Estimates from a network trained on simulations for known or invented materials

ML-DFT-r2SCAN run on AgSrF6 [No. 2] finished: effective mass of holes = 7 m0